Calculated results with some random noise added

- HfZrO4 in Pc, vacancy of O next to a vacancy of O, an ordered alloy: approximate HSE06 binding energy for E_F pinned at the conduction band's bottom 0.62 eV
- beta-Ga2O3 in C2/m, Cl on O's site next to Zn on Ga's site: approximate HSE06 association energy for Cl_O(+1) + Zn_Ga(0) → Cl_O–Zn_Ga(+1) 0.79 eV
- bixbyite In2O3 in Ia-3, nearest-neighbor pair of a fluorine interstitial and gallium in place of one indium atom: approximate HSE06 (remark: Ga_In–F_i(+1) can rearrange into a lower defect; Ga_In–F_i(+1) is lower with its parts further apart; Ga_In–F_i can rearrange into a lower defect) +1/0 thermodynamic level (from VBM) 0.23 eV
- rock-salt MgO, Mg vacancy paired with substitutional Al on the Mg site at nearest-neighbour distance: approximate HSE06 pair binding energy at total charge +2 -0.16 eV